# Properties predicted by machine learning for known or invented materials (not simulated directly)

We ran ML-DFT-r2SCAN on ScCo on AlP(001) and found that its interfacial energy is 0.2 J/m2.
We ran ML-r²SCAN+rVV10 on Ge30As28Te27S15 glass (remark: a learned potential made the glass) and found that its formation energy relative to the pure elements is 0.0 eV per atom.
When two-layer Bi3Te4 is calculated with ML-r²SCAN+rVV10 (remark: this method failed a lab check), the work of adhesion is 0.33 J/m2.
We ran ML-r²SCAN+U on Ni3HfO5 in P2_1/c, no. 14 and found that its elastic shear modulus is 82 GPa.
We ran an ML model of a learned potential on amorphous Ge41Se39Te20 and found that its mass density is 4.7 g/cm³.
We ran ML-r²SCAN with hybrid band edges on 4H-SiC with an a-BeSiO3 overlayer (remark: a learned potential made the glass; this method failed a lab check) and found that its conduction band discontinuity (BeSiO3 relative to 4H-SiC) is 2.6 eV.
When Al0.1875Ga0.8125Sb/MgSe0.75Te0.25 on Zn0.25Cd0.75Se(001) is calculated with ML-HSE06 with spin–orbit coupling (remark: this method failed a lab check), the Ec(MgSe0.75Te0.25) - Ec(Al0.1875Ga0.8125Sb) is 0.0 eV.
When BaNiGaAs2 in I-4m2 is calculated with ML-DFT-r2SCAN, the ωp is 3.1 eV.